Machine-learning estimates, not calculations

According to ML-predicted r2SCAN+rVV10, V(110)/RuB2(001) has an ideal work of separation (W_sep) of 5 J/m².
According to ML-predicted r2SCAN+rVV10, BaAg5(11-21)/LaMg3(100) has an ideal work of separation (W_sep) of 1.7 J/m².
At the ML-predicted r2SCAN+rVV10 level, Fm-3m ScB12(110) on R-3c LaCuO3(11-20) shows an ideal work of separation (W_sep) of 4.4 J/m².
According to ML-predicted r2SCAN+rVV10, F-43m TiCoSb(100) on I-42m Cu2CdSnS4(001) has an ideal work of separation (W_sep) of 2 J/m².
According to ML-predicted r2SCAN+rVV10, YSe(100)/TaN(10-10) [P-62m] has an ideal work of separation (W_sep) of 2.7 J/m².
According to ML-predicted r2SCAN+rVV10, Al(111)/PdCoO2(01-15) has an ideal work of separation (W_sep) of 3.9 J/m².
According to ML-predicted r2SCAN+rVV10, Pd3Sn(110)/KI(110) (remark: this method failed a lab check: work of separation) has an ideal work of separation (W_sep) of 0.9 J/m².
At the ML-predicted r2SCAN+rVV10 level, Mo3Te4(10-11)/Nb5B6(010) shows an ideal work of separation (W_sep) of 2.5 J/m².
At the ML-predicted r2SCAN+rVV10 level, YPt3(110)/FeAl3Si2(001) shows an ideal work of separation (W_sep) of 5 J/m².
At the ML-predicted r2SCAN+rVV10 level, Pm-3n Mo3Ga(111) on R-3m BaSiF6(11-20) (remark: this method failed a lab check: work of separation) shows an ideal work of separation (W_sep) of 0.6 J/m².
According to ML-predicted r2SCAN+rVV10, TmIn3(111)/Ru(10-10) has an ideal work of separation (W_sep) of 3.6 J/m².
At the ML-predicted r2SCAN+rVV10 level, Sb(0001)/BaF2(110) (remark: this method failed a lab check: a work of adhesion's change between two substrates) shows a separation work of 0.2 J/m².
According to ML-predicted r2SCAN+rVV10, P63/mmc Er(0001) on Pm-3m VTc(100) has an ideal work of separation (W_sep) of 4.1 J/m².
According to ML-predicted r2SCAN+rVV10, Ca(111)/Ga-terminated Ti2GaC(0001) (remark: this method has passed no lab check, and failed one on pairs that react) has a separation work of 2 J/m².
At the ML-predicted r2SCAN+rVV10 level, MoC(10-10)/CuInO2(01-12) (remark: this method failed a lab check: work of separation) shows an ideal work of separation (W_sep) of 1.9 J/m².
According to ML-predicted r2SCAN+rVV10, P-3m1 CaCd2As2(0001) on Fd-3m Si(110) has an ideal work of separation (W_sep) of 1.2 J/m².
According to ML-predicted r2SCAN+rVV10, NbIr(101)/KErTe2(10-14) (remark: this method failed a lab check: work of separation) has an ideal work of separation (W_sep) of 1.6 J/m².
According to ML-predicted r2SCAN+rVV10, Pm-3m HfRu(111) on P-3m1 MgBr2(0001) (remark: this method failed a lab check: work of separation) has an ideal work of separation (W_sep) of 0.5 J/m².
At the ML-predicted r2SCAN+rVV10 level, I4/mcm CuAl2(211) on Pm-3m ScF3(110) (remark: this method failed a lab check: work of separation) shows an ideal work of separation (W_sep) of 0.5 J/m².
According to ML-predicted r2SCAN+rVV10, Nb3Te(111)/hexagonal ZnS(10-10) (remark: this method failed a lab check: work of separation) has an ideal work of separation (W_sep) of 2 J/m².
At the ML-predicted r2SCAN+rVV10 level, AlInAs2(100) [zincblende (110)]/As2Se3(010) shows an ideal work of separation (W_sep) of 0.5 J/m².
According to ML-predicted r2SCAN+rVV10, Sr(001)/ZrSiO4(101) (remark: this method failed a lab check: a work of adhesion's change between two substrates) has a separation work of 1.4 J/m².
According to ML-predicted r2SCAN+rVV10, Ni(001) on HfO2(100) (polar orthorhombic hafnia structure) (remark: this method failed a lab check: a work of adhesion's change between two substrates) has a separation work of 1.8 J/m².
At the ML-predicted r2SCAN+rVV10 level, Pm-3m ZrRh3(100) on Pm-3m BaNbO3(100) shows an ideal work of separation (W_sep) of 3.2 J/m².